{"compound": "monoclinic CuNiSnCF12", "space_group": "P21, monoclinic", "system": "T/K = 300", "method": "ML-r2SCAN+rVV10", "isotopically pure lattice thermal conductivity [W/(m K)]": 1.2}
{"compound": "tetragonal MgHg2CdS4", "space_group": "I-42m, tetragonal", "system": "T/K = 300", "method": "ML-DFT-r2SCAN", "isotopically pure lattice thermal conductivity [W/(m K)]": 1.0}
{"compound": "orthorhombic RbCuTeS3", "space_group": "Pmn21, orthorhombic", "system": "T/K = 300", "method": "ML-r2SCAN+rVV10", "isotopically pure lattice thermal conductivity [W/(m K)]": 0.7}
{"compound": "monoclinic NiPO4", "space_group": "P21/c, monoclinic", "method": "ML-DFT-r2SCAN", "mean lattice thermal conductivity with one isotope of each element at 300 K by the Boltzmann equation in r2SCAN [W/(m K)]": 4}
{"compound": "hexagonal MnSe", "space_group": "P63/mmc, hexagonal", "method": "ML-r2SCAN+rVV10", "mean lattice thermal conductivity with one isotope of each element at 300 K by the Boltzmann equation in r2SCAN [W/(m K)]": 3.1}
{"compound": "tetragonal Cs2ScCuP2", "space_group": "P-4m2, tetragonal", "system": "temperature: 300", "method": "ML-r2SCAN+rVV10", "mean lattice thermal conductivity with one isotope of each element at 300 K by the Boltzmann equation in r2SCAN [W/(m K)]": 1.9}
{"compound": "hexagonal AgGa3P2Se2", "space_group": "P63/mmc, hexagonal", "system": "T/K = 300", "method": "ML-DFT-r2SCAN", "isotopically pure lattice thermal conductivity [W/(m K)]": 2.7}
{"compound": "SrTi2SiO7", "space_group": "Ama2", "system": "temperature: 300", "method": "ML-DFT-r2SCAN", "mean lattice thermal conductivity with one isotope of each element at 300 K by the Boltzmann equation in r2SCAN [W/(m K)]": 3}
{"compound": "triclinic CaAl2Si2O8", "space_group": "P-1, triclinic", "system": "temperature: 300", "method": "ML-r2SCAN+rVV10", "mean lattice thermal conductivity with one isotope of each element at 300 K by the Boltzmann equation in r2SCAN [W/(m K)]": 3}
{"compound": "monoclinic LiAlSiTe4", "space_group": "Pm, monoclinic", "method": "ML-r2SCAN+rVV10", "mean lattice thermal conductivity with one isotope of each element at 300 K by the Boltzmann equation in r2SCAN [W/(m K)]": 4}
{"compound": "rhombohedral Li2BeSiO4", "space_group": "R3m, rhombohedral", "system": "T/K = 300", "method": "ML-r2SCAN+U", "isotopically pure lattice thermal conductivity [W/(m K)]": 29}
{"compound": "Cu2AgSiTe2Al2", "space_group": "Fmm2", "system": "temperature: 300", "method": "ML-r2SCAN+rVV10", "mean lattice thermal conductivity with one isotope of each element at 300 K by the Boltzmann equation in r2SCAN [W/(m K)]": 2.0}
{"compound": "tetragonal MgSb2", "space_group": "P41212, tetragonal", "method": "ML-r2SCAN+rVV10", "mean lattice thermal conductivity with one isotope of each element at 300 K by the Boltzmann equation in r2SCAN [W/(m K)]": 4}
{"compound": "orthorhombic K2FeO4", "space_group": "Pnma, orthorhombic", "system": "T/K = 300", "method": "ML-DFT-r2SCAN", "isotopically pure lattice thermal conductivity [W/(m K)]": 0.8}
{"compound": "orthorhombic RhPTe", "space_group": "Pca21, orthorhombic", "system": "temperature: 300", "method": "ML-DFT-r2SCAN", "mean lattice thermal conductivity with one isotope of each element at 300 K by the Boltzmann equation in r2SCAN [W/(m K)]": 25}
{"compound": "rhombohedral MgGaF6", "space_group": "R-3, rhombohedral", "system": "T/K = 300", "method": "ML-r2SCAN+U", "isotopically pure lattice thermal conductivity [W/(m K)]": 6}